ML estimates for known or invented materials (not calculations).

[ML-HSE06] Ba₂MgBiSb (#36): ion-clamped dielectric constant = 9.2
[an ML model of an optimally tuned hybrid with spin-orbit coupling] BaLa₆CuBiTe₁₂ (#8): estimated band-gap energy = 1.17 eV